Estimated by a model fitted to DFT

* Pu2C3-type Y2C3(100)/tetragonal FePd(001) interface: estimated r2SCAN+rVV10 work of separation per unit area 3.11 J m-2
* tetragonal BaNb4O6(001)/orthorhombic Sr3P4(110) interface: estimated r2SCAN+rVV10 (remark: this method failed a lab check: work of separation) work of separation per unit area 1.15 J m-2
* I4/mmm TaNi2(110) on Cmce Ga(001): estimated r2SCAN+rVV10 work of separation per unit area 3.19 J m-2
* I-42d CuAlS2(110) on Immm LiC(101): estimated r2SCAN+rVV10 work of separation per unit area 0.71 J m-2
* Ce(111) deposited on TaN-terminated Ta2N(−12−11) (ε-Fe2N structure): estimated r2SCAN+rVV10 (remark: this method has passed no lab check, and failed one on pairs that react) interface separation energy 3.11 J m-2
* P-6m2 NbN(10-11) on Im-3m V(100): estimated r2SCAN+rVV10 work of separation per unit area 4.45 J m-2
* hexagonal Hf5Si3(10-10)/B3 BeTe(100) interface: estimated r2SCAN+rVV10 (remark: this method failed a lab check: work of separation) work of separation per unit area 2.31 J m-2
* cubic Fe(111)/cubic Ti2C(111) interface: estimated r2SCAN+rVV10 work of separation per unit area 4.38 J m-2
* AgMg(110) deposited on MgWO4(010) (wolframite structure): estimated r2SCAN+rVV10 (remark: this method failed a lab check: a work of adhesion's change between two substrates) interface separation energy 0.7 J m-2
* tetragonal Zr2Si(211)/Co2Si-type Ni2Ge(001) interface: estimated r2SCAN+rVV10 work of separation per unit area 4.05 J m-2
* trigonal Co2AlSi2(01-11)/orthorhombic Bi2TeO5(100) interface: estimated r2SCAN+rVV10 (remark: this method failed a lab check: work of separation) work of separation per unit area 0.87 J m-2
* cubic Rb2PtCl6(111)/orthorhombic SrGa2Te4(010) interface: estimated r2SCAN+rVV10 work of separation per unit area 0.43 J m-2
* A15 Nb3Au(100)/orthorhombic Ag2BaSnSe4(001) interface: estimated r2SCAN+rVV10 (remark: this method failed a lab check: work of separation) work of separation per unit area 2.44 J m-2
* β-Co(110)/cubic Co2MnSi(111) interface: estimated r2SCAN+rVV10 work of separation per unit area 5.13 J m-2
* P-3m1 TiTe2(0001) on I4/mcm CuAl2(211): estimated r2SCAN+rVV10 work of separation per unit area 0.8 J m-2
* face-centered cubic Ac(111)/trigonal TiTe2(0001) interface: estimated r2SCAN+rVV10 work of separation per unit area 1.59 J m-2